Estimated by a model fitted to DFT

crystal; theory; remark; interface separation energy [J/m2]
NbRh3(100) [Pm-3m]/ZrO2(100) [Pca21] interface; ML-predicted r2SCAN+rVV10; this method failed a lab check: work of separation; 2.3
Fm-3m YH2(111) on Fd-3m LaRh2(111); ML-predicted r2SCAN+rVV10; -; 1.8
XeF3(10-1) [P21/c]/BiI3(01-12) [R-3] interface; ML-predicted r2SCAN+rVV10; -; 0.2
Co2MnGa(110) [Fm-3m]/Ta2Se3(10-1) [P21/m] interface; ML-predicted r2SCAN+rVV10; -; 1.3